Within ML-r²SCAN with HSE06 band edges, Au3In/6H-SiC(000-1) (remark: this method failed a lab check) is found to have a barrier height Φ_Bn of 2.04 eV. LaZn4/SiGe(001) was studied in ML-r²SCAN with HSE06 band edges (remark: this method failed a lab check), where its barrier height Φ_Bn equals 0.46 eV.